Learned estimates of DFT results for possibly hypothetical materials (not simulated directly)

Calculations on Mo(110) on YVO4(110) (zircon structure) with ML-r²SCAN+rVV10 with HSE06 band edges yield an n-type SBH of 0.4 eV.